Machine-learning estimates, not calculations

According to ML-predicted r2SCAN+rVV10, Fm-3m Xe(111) on C2/c Nb2O5(100) has an interface separation energy of 0.16 J m⁻².

At the ML-predicted r2SCAN+rVV10 level, P3221 SiO2(01-11) on I-42d CdSnP2(110) shows an interface separation energy of 0.93 J m⁻².

According to ML-predicted r2SCAN+rVV10, P63/mcm Ti5Si3(10-10) on F-43m YNiSb(110) (remark: this method failed a lab check: work of separation) has an interface separation energy of 2.9 J m⁻².

At the ML-predicted r2SCAN+rVV10 level, InTe(100) (Fm-3m) grown on MgF2(101) (P4_2/mnm) (remark: this method failed a lab check: work of separation) shows an interface separation energy of 0.43 J m⁻².

According to ML-predicted r2SCAN+rVV10, Cu(100) (Fm-3m) grown on ZnSiN2(010) (Pna2_1) (remark: this method failed a lab check: work of separation) has an interface separation energy of 2 J m⁻².

According to ML-predicted r2SCAN+rVV10, I-4 Ti3Ge(101) on R-3m PdCoO2(0001) has an interface separation energy of 5.4 J m⁻².

According to ML-predicted r2SCAN+rVV10, Cu(100) (Fm-3m) grown on Cu2HgGeS4(110) (I-42m) (remark: this method failed a lab check: work of separation) has an interface separation energy of 1.82 J m⁻².

At the ML-predicted r2SCAN+rVV10 level, Ti3AlN(100) (Pm-3m) grown on VIr3(100) (Pm-3m) shows an interface separation energy of 4.97 J m⁻².

According to ML-predicted r2SCAN+rVV10, K(110) on a LiAlO2(100) substrate (remark: this method failed a lab check: a work of adhesion's change between two substrates) has a work of interfacial separation per unit area of 0.31 J m⁻².

At the ML-predicted r2SCAN+rVV10 level, Be(0001) (P6_3/mmc) grown on BaTiO3(100) (P4mm) (remark: this method failed a lab check: work of separation) shows an interface separation energy of 1.4 J m⁻².

At the ML-predicted r2SCAN+rVV10 level, P63/mmc Mg(0001) on P6/mmm YB2(10-11) shows an interface separation energy of 1.53 J m⁻².

According to ML-predicted r2SCAN+rVV10, LiZn(110) (Fd-3m) grown on GeO2(110) (P4_2/mnm) (remark: this method failed a lab check: work of separation) has an interface separation energy of 1.96 J m⁻².